Machine-learning estimates, not calculations

Formula & Functional & Remark & Work of separation [J/m2] \\
\hline
P-3m1 NiTe2(0001) on P63/mmc Sm(0001) & estimated r2SCAN+rVV10 & - & 2.1 \\
film of 4H silicon carbide (10-10) on trigonal Sm2O2Se(01-11) & estimated r2SCAN+rVV10 & - & 1.7 \\
Ir(001) on BaO-ended BaSnO3(001) (cubic perovskite structure) & estimated r2SCAN+rVV10 & this method failed a lab check: a work of adhesion's change between two substrates & 1 \\
Pm-3m KTaO3(110) on Cmcm TlI(001) & estimated r2SCAN+rVV10 & - & 0.5 \\
film of tetragonal V3S(100) on cubic zinc telluride (110) & estimated r2SCAN+rVV10 & this method failed a lab check: work of separation & 1.5 \\
film of tetragonal copper dialuminide (110) on cubic potassium telluride (111) & estimated r2SCAN+rVV10 & this method failed a lab check: work of separation & 0.4 \\
film of tetragonal copper dialuminide (110) on cubic yttrium sesquicarbide (110) & estimated r2SCAN+rVV10 & - & 2.2 \\
film of tetragonal bismuth oxytelluride (103) on cubic SnF3(110) & estimated r2SCAN+rVV10 & - & 0.5 \\
film of cubic lanthanum hexaboride (111) on cubic LuMg(111) & estimated r2SCAN+rVV10 & - & 2 \\
film of hexagonal tantalum digermanide (10-10) on cubic dirhodium phosphide (110) & estimated r2SCAN+rVV10 & - & 3.1 \\
film of trigonal barium zincate (01-12) on tetragonal cadmium germanium arsenide (101) & estimated r2SCAN+rVV10 & - & 0.8 \\
film of tetragonal Zr3Te(110) on hexagonal tungsten diselenide (0001) & estimated r2SCAN+rVV10 & this method failed a lab check: work of separation & 1.6 \\